Estimates, from a fitted model

For each compound: ML-estimated modulus of elasticity [GPa]; ML-estimated Debye temperature Θ_D [K]; ML-estimated thermal conductivity k [W/(m K)]
rhombohedral B4.28Ge0.003Si0.057C0.66 [No. 166]: 350 1197 51
cubic Mo0.3V0.7C [No. 225]: 466 846 27.8
Rb3 Te2 Tl1: 15.4 108 0.66
NbB0.882Te0.098: 404 619 35.9
NdMn1.99Fe4.01Ge6: 198 417 3.11
B1 Hf1 Rh3: 264 377 5.01
Ti0.46Sc0.54B2: 493 1097 81
Ti2ZnC0.4N0.6: 252 542 17.2
Ti0.98Hf0.02O2: 266 735 6.1
Ca7Te4O19: 165 497 2.73
La2Mn2O7: 200 482 3.43
Ta3O7: 215 416 5.2
N4 Ta1 V1 Yb1 Zr1: 356 517 8.7
Re3 Tl1: 199 227 11.0
orthorhombic Te8 Tm3 [No. 62]: 63 178 23.7
Nb1 O6 Sm1 Ti1: 176 475 2.05